# Output of a DFT surrogate for known or invented materials

an ML model of a dielectric-dependent hybrid + spin-orbit coupling run on β-In₀.₂₅Al₀.₇₅GaO₃/β-Ga₁.₂₅Al₀.₇₅O₃ heterojunction, (001) orientation, at the in-plane lattice constant of β-Al₀.₇₅Ga₁.₂₅O₃ (remark: this method failed a lab check) finished: hole barrier from the first layer into the second = 0.07 eV
an ML model of a dielectric-dependent hybrid + spin-orbit coupling run on PbTiO₃/SrTi₀.₂₅Hf₀.₇₅O₃ heterojunction, (001) orientation, at the in-plane lattice constant of K₀.₅Ag₀.₅NbO₃ (remark: this method failed a lab check) finished: hole barrier from the first layer into the second = 1.41 eV
an ML model of a dielectric-dependent hybrid + spin-orbit coupling run on β-Ga₁.₇₅In₀.₂₅O₃/β-AlGa₀.₅In₀.₅O₃ heterojunction, (010) orientation, at the in-plane lattice constant of β-Al₁.₅In₀.₂₅Ga₀.₂₅O₃ (remark: this method failed a lab check) finished: hole barrier from the first layer into the second = 0.01 eV
an ML model of a dielectric-dependent hybrid + spin-orbit coupling run on PbSn0.25Ti0.75O3/Sr0.5Ca0.5ZrO3 on BiScO3(001) (remark: this method failed a lab check) finished: hole barrier from the first layer into the second = 1.41 eV
an ML model of a dielectric-dependent hybrid + spin-orbit coupling run on β-Al₁.₅In₀.₂₅Ga₀.₂₅O₃/β-Ga₁.₂₅Al₀.₇₅O₃ heterojunction, (2̄01) orientation, at the in-plane lattice constant of β-Al₁.₂₅Ga₀.₇₅O₃ (remark: this method failed a lab check) finished: hole barrier from the first layer into the second = 0.02 eV
an ML model of a dielectric-dependent hybrid + spin-orbit coupling run on LaGaO3/LaAlO3 on AgSbO3(001) (remark: this method failed a lab check) finished: hole barrier from the first layer into the second = -0.12 eV
an ML model of a dielectric-dependent hybrid + spin-orbit coupling run on PbTiO₃/Na₀.₅K₀.₅SbO₃ heterojunction, (001) orientation, at the in-plane lattice constant of PrScO₃ (remark: this method failed a lab check) finished: hole barrier from the first layer into the second = 1.52 eV
an ML model of a dielectric-dependent hybrid + spin-orbit coupling run on β-AlGa₀.₇₅In₀.₂₅O₃/β-Al₁.₂₅In₀.₂₅Ga₀.₅O₃ heterojunction, (010) orientation, at the in-plane lattice constant of β-Ga₂O₃ (remark: this method failed a lab check) finished: hole barrier from the first layer into the second = 0.06 eV
an ML model of a dielectric-dependent hybrid + spin-orbit coupling run on SrZrO₃/BiIn₀.₂₅Ga₀.₇₅O₃ heterojunction, (001) orientation, at the in-plane lattice constant of BaHf₀.₇₅Sn₀.₂₅O₃ (remark: this method failed a lab check) finished: hole barrier from the first layer into the second = -1.19 eV
an ML model of a dielectric-dependent hybrid + spin-orbit coupling run on SrTiO₃/AgNbO₃ heterojunction, (001) orientation, at the in-plane lattice constant of BiGa₀.₇₅Sc₀.₂₅O₃ (remark: this method failed a lab check) finished: hole barrier from the first layer into the second = -0.71 eV
an ML model of a dielectric-dependent hybrid + spin-orbit coupling run on β-Al₁.₂₅In₀.₂₅Ga₀.₅O₃/β-AlGa₀.₇₅In₀.₂₅O₃ heterojunction, (2̄01) orientation, at the in-plane lattice constant of β-Ga₂O₃ (remark: this method failed a lab check) finished: hole barrier from the first layer into the second = -0.07 eV
an ML model of a dielectric-dependent hybrid + spin-orbit coupling run on PbHf₀.₅Zr₀.₅O₃/PbHfO₃ heterojunction, (001) orientation, at the in-plane lattice constant of LaLuO₃ (remark: this method failed a lab check) finished: hole barrier from the first layer into the second = -0.01 eV
an ML model of a dielectric-dependent hybrid + spin-orbit coupling run on LaScO₃/Y₀.₅La₀.₅InO₃ heterojunction, (001) orientation, at the in-plane lattice constant of LaScO₃ (remark: this method failed a lab check) finished: hole barrier from the first layer into the second = -0.15 eV
an ML model of a dielectric-dependent hybrid + spin-orbit coupling run on β-Al1.25In0.25Ga0.5O3/β-Al1.25Ga0.75O3 on β-Al0.25Ga1.75O3(010) (remark: this method failed a lab check) finished: hole barrier from the first layer into the second = -0.08 eV
an ML model of a dielectric-dependent hybrid + spin-orbit coupling run on LaIn₀.₅Cr₀.₅O₃/Pb₀.₅Ba₀.₅ZrO₃ heterojunction, (001) orientation, at the in-plane lattice constant of SrSnO₃ (remark: this method failed a lab check) finished: hole barrier from the first layer into the second = -0.43 eV
an ML model of a dielectric-dependent hybrid + spin-orbit coupling run on BaTiO₃/Pb₀.₅Sr₀.₅TiO₃ heterojunction, (001) orientation, at the in-plane lattice constant of SrTiO₃ (remark: this method failed a lab check) finished: hole barrier from the first layer into the second = -0.84 eV
an ML model of a dielectric-dependent hybrid + spin-orbit coupling run on β-Al₀.₂₅In₀.₂₅Ga₁.₅O₃/β-In₀.₅Al₁.₅O₃ heterojunction, (010) orientation, at the in-plane lattice constant of β-In₀.₂₅Ga₁.₇₅O₃ (remark: this method failed a lab check) finished: hole barrier from the first layer into the second = 0.25 eV
an ML model of a dielectric-dependent hybrid + spin-orbit coupling run on NaSbO₃/NaTaO₃ heterojunction, (001) orientation, at the in-plane lattice constant of BiAlO₃ (remark: this method failed a lab check) finished: hole barrier from the first layer into the second = -0.54 eV
an ML model of a dielectric-dependent hybrid + spin-orbit coupling run on Ca₀.₅Ba₀.₅SnO₃/BiLu₀.₅Ga₀.₅O₃ heterojunction, (001) orientation, at the in-plane lattice constant of NaNbO₃ (remark: this method failed a lab check) finished: hole barrier from the first layer into the second = -1.77 eV
an ML model of a dielectric-dependent hybrid + spin-orbit coupling run on BaSnO₃/SrTi₀.₅Hf₀.₅O₃ heterojunction, (001) orientation, at the in-plane lattice constant of KNbO₃ (remark: this method failed a lab check) finished: hole barrier from the first layer into the second = -0.44 eV
an ML model of a dielectric-dependent hybrid + spin-orbit coupling run on LaScO3/Sr0.5Pb0.5Zr0.75Ti0.25O3 on SrZr0.75Sn0.25O3(001) (remark: this method failed a lab check) finished: hole barrier from the first layer into the second = -0.79 eV
an ML model of a dielectric-dependent hybrid + spin-orbit coupling run on LaSc0.75In0.25O3/NaTaO3 on SrTiO3(001) (remark: this method failed a lab check) finished: hole barrier from the first layer into the second = 0.34 eV
an ML model of a dielectric-dependent hybrid + spin-orbit coupling run on LaY₀.₇₅Al₀.₂₅O₃/BaSnO₃ heterojunction, (001) orientation, at the in-plane lattice constant of BaZr₀.₇₅Sn₀.₂₅O₃ (remark: this method failed a lab check) finished: hole barrier from the first layer into the second = 0.46 eV
an ML model of a dielectric-dependent hybrid + spin-orbit coupling run on β-Al₁.₂₅In₀.₂₅Ga₀.₅O₃/β-Al₀.₅In₀.₂₅Ga₁.₂₅O₃ heterojunction, (001) orientation, at the in-plane lattice constant of β-Al₁.₅In₀.₅O₃ (remark: this method failed a lab check) finished: hole barrier from the first layer into the second = -0.29 eV
an ML model of a dielectric-dependent hybrid + spin-orbit coupling run on PbZr0.5Ti0.5O3/KTaO3 on SrSnO3(001) (remark: this method failed a lab check) finished: hole barrier from the first layer into the second = 0.90 eV
an ML model of a dielectric-dependent hybrid + spin-orbit coupling run on CaZr0.5Sn0.5O3/BiGaO3 on KTa0.5Nb0.5O3(001) (remark: this method failed a lab check) finished: hole barrier from the first layer into the second = -1.59 eV
an ML model of a dielectric-dependent hybrid + spin-orbit coupling run on SrTi₀.₂₅Hf₀.₇₅O₃/Sr₀.₅Pb₀.₅Hf₀.₇₅Sn₀.₂₅O₃ heterojunction, (001) orientation, at the in-plane lattice constant of KNb₀.₅Sb₀.₅O₃ (remark: this method failed a lab check) finished: hole barrier from the first layer into the second = -0.95 eV
an ML model of a dielectric-dependent hybrid + spin-orbit coupling run on BaSnO₃/CaZrO₃ heterojunction, (001) orientation, at the in-plane lattice constant of PbHfO₃ (remark: this method failed a lab check) finished: hole barrier from the first layer into the second = -0.14 eV
an ML model of a dielectric-dependent hybrid + spin-orbit coupling run on Ca0.5Pb0.5Zr0.5Hf0.5O3/LaGa0.25Sc0.75O3 on Ba0.5Ca0.5TiO3(001) (remark: this method failed a lab check) finished: hole barrier from the first layer into the second = 1.12 eV
an ML model of a dielectric-dependent hybrid + spin-orbit coupling run on β-AlY₀.₇₅Sc₀.₂₅O₃/β-Al₁.₅In₀.₂₅Ga₀.₂₅O₃ heterojunction, (010) orientation, at the in-plane lattice constant of β-Al₀.₅In₀.₂₅Ga₁.₂₅O₃ (remark: this method failed a lab check) finished: hole barrier from the first layer into the second = 0.20 eV
an ML model of a dielectric-dependent hybrid + spin-orbit coupling run on β-Al₀.₂₅In₀.₂₅Ga₁.₅O₃/β-Ga₁.₇₅In₀.₂₅O₃ heterojunction, (001) orientation, at the in-plane lattice constant of β-Y₀.₇₅In₀.₅Co₀.₇₅O₃ (remark: this method failed a lab check) finished: hole barrier from the first layer into the second = 0.03 eV
an ML model of a dielectric-dependent hybrid + spin-orbit coupling run on KSbO₃/LaScO₃ heterojunction, (001) orientation, at the in-plane lattice constant of SrTiO₃ (remark: this method failed a lab check) finished: hole barrier from the first layer into the second = -0.58 eV